platinum, dilute solid solution of ruthenium by ML-r²SCAN → E_sol relative to the pure solute element -0.08 eV
(0 1 0)-oriented V5Mg3 surface [Cmmm] by ML-r²SCAN → E_vac − EF 3.54 eV
interface of LaAlO3 with AgTaO3 on SrTiO3(001) by an ML model of a dielectric-dependent hybrid+SOC (remark: this method failed a lab check) → VBO (LaAlO3 − AgTaO3) -0.60 eV
Sb2S3(101) (Pnma)/Bi2Te2S(0001) (R-3m) interface by ML-r²SCAN+rVV10 with HSE06 band edges → VBO (Sb2S3 − Bi2Te2S) -0.68 eV
(1 1 -2)-oriented SnRh2Ca2 surface [C2/c] by ML-r²SCAN → E_vac − EF 3.45 eV
AgPdMgCa [R3m] by ML-r²SCAN → shear modulus 22.2 GPa
(ZnO)0.495(SnO2)0.237(GeO2)0.237(In2O3)0.031 glass by ML-r²SCAN+rVV10 (remark: a learned potential made the glass) → per-atom formation energy -1.69 eV per atom
yttrium sesquioxide [C2/m], Zr-on-Y substitution, under the most favorable growth conditions for the defect by ML-r²SCAN with HSE06 band edges (remark: further charges may be stable) → formation energy with the Fermi level at midgap -1.26 eV
Li2La2Sn4HgAu6 [P4mm] by ML-r²SCAN → predicted electronic band gap 0.00 eV
Au5Ga5VNb [R3m] by ML-r²SCAN → bulk modulus K 115 GPa
HfNaCsSe3 [P21/m] by ML-r²SCAN+rVV10 → formation energy -1.55 eV per atom
monolayer antimonene on VTe2 by ML-r²SCAN+rVV10 → work of separation without relaxation 0.24 J/m2
P4/nmm SnO(001) on Fd-3m Si(110), fit 2 by ML-r²SCAN+rVV10 with HSE06 band edges → VBO (SnO − Si) 0.31 eV
Al12C3N8 [R3m] by ML-GW (G0W0@HSE06) → predicted electronic band gap 2.29 eV
RbIn3Cr2O14H6 [R-3m] by ML-r²SCAN (remark: without LO-TO splitting) → highest optical phonon frequency at Γ 3629 cm⁻¹
NdGa2(10-12) (P6/mmm)/Ag2BaS2(0001) (P-3m1) junction by ML-r²SCAN+rVV10 (remark: this method failed a lab check) → work of separation 1.89 J/m2